# Neural-network predictions for materials that may not exist

With ML-r2SCAN+rVV10, we obtain for 68.9HfO2–13La2O3–18.1TiO2 glass (mol%) (remark: a learned potential made the glass) a formation energy of -3.7 eV atom⁻¹.

Calculations on amorphous Al47Mg28B13Hf12 oxide with ML-r2SCAN+rVV10 (remark: a learned potential made the glass) yield a formation energy of -3.1 eV atom⁻¹.